Within ML-r²SCAN+rVV10 with HSE06 band edges, the rhombohedral Bi2Te2Se(0001)/orthorhombic OsP2(001) interface is found to have a valence offset (film less substrate) of -0.25 eV. amorphous aluminum magnesium lead oxide (Al0.43Mg0.37Pb0.2O1.215) was studied in ML-r²SCAN with HSE06's shift (remark: a learned potential made the glass; this method failed a lab check), where its estimated Tauc gap equals 3.82 eV. Within ML-DFT-HSE06, antisite Ga on the Mn sublattice in silver manganese gallium sulfide (AgMn2GaS4) in I-42m, No. 121 (remark: further charges may be stable) is found to have a transition level above valence band (+1/0) of 2.20 eV. a-Sn33.4Li6.8O38.8N20.9 was studied in ML-r²SCAN+rVV10 (remark: a learned potential made the glass), where its Young's modulus equals 113 GPa. Within ML-r²SCAN+rVV10, a NbC(100) contact to single-layer MoTe2 is found to have a unrelaxed work of separation of 0.74 J/m². Within ML-DFT-r2SCAN, Cd2InAsS2 (010) in Imm2, No. 44 is found to have an ionization potential of 5.51 eV. the Hg impurity in Ta at T = 800 K was studied in ML-DFT-r2SCAN, where its free energy of segregation to grain boundaries equals -0.48 eV. Within ML-DFT-r2SCAN, the (100) surface plane of lanthanum beryllium oxide (La4Be4O13) in I4/m, No. 87 is found to have a surface energy of 0.86 J/m². an Ir(111)/AlN(10−10) stack was studied in ML-r²SCAN+rVV10 with HSE06 band edges, where its electron barrier equals 3.46 eV. a-Ge-Te-Sb-As (33 at.% Te, 16 at.% Sb and 13 at.% As, balance Ge) was studied in ML-r²SCAN+rVV10 (remark: a learned potential made the glass), where its Young's modulus equals 32.5 GPa. Ti3Ge2Si2Se (100) in I-4m2, No. 119 was studied in ML-DFT-r2SCAN, where its surface energy equals 1.21 J/m². Within ML-r²SCAN+rVV10, the (20-1) surface of GaCoSe3 in Cc is found to have a surface energy of 0.50 J/m².